According to ML-r²SCAN+rVV10, Fd-3m LaRh2(111) on R-3m CaUO4(01-12) (remark: this method failed a lab check) has a work of separation of 1.89 J/m². At the ML-HSE06, on the structure from r²SCAN level, ScTmLaAcO6 [Pmc2_1] shows an electronic permittivity in HSE06 of 4.16. At the ML-r2SCAN level, Ti3CaC2As2 [P3m1] shows a plasma frequency of 3.57 eV. At the ML-r2SCAN level, Ti5SbY4 [P4/mmm] shows a bulk modulus of 68 GPa. According to ML-r²SCAN+rVV10, glassy S51Sn30Si11In8 (remark: a learned potential made the glass) has a formation energy of -0.41 eV/atom. At the ML-r2SCAN level, Cu4Nb2CsFrTe4S4 [I-4] shows an electronic permittivity by r2SCAN of 5.99. At the ML-r2SCAN level, NdIr4B4 [P42/n] shows a shear modulus of 84 GPa. According to ML-r2SCAN, intermetallic La3Rh2Cu4 [C2/m] has an energy of formation of -0.38 eV per atom. According to ML-r2SCAN, C10H9NO3 [P63/mmc] has a static permittivity of 3.91. According to ML-r²SCAN on a learned potential's paths, oxygen vacancy diffusion in zinc metaborate [Fd-3m] (ion charge: -2, path: the easiest) has a migration barrier of 1.40 eV. At the ML-r2SCAN level, Zr13Nb3N16 [Pm-3m] shows an estimated band gap of 0.00 eV. According to ML-r2SCAN, glassy Te46B35Sn19 (remark: a learned potential made the glass) has a static dielectric constant of 23.8.